Estimated by a model fitted to DFT

compound, functional, remark, work of separation [J/m²]
CrB(111) [Cmcm]/Sr4As2O(001) [I4/mmm] interface, surrogate r2SCAN+rVV10, this method failed a lab check: work of separation, 1.16